# Machine-learning estimates for known or invented materials (not calculations)

When Sr₅YAl₁₀Ir₂ (#62) is calculated with ML-r²SCAN, the N(EF) is 0.415 per eV per atom.

When Ca4AgTe2S (C2/c) is calculated with ML-r2SCAN+rVV10, the R(633 nm) is 20.4 %.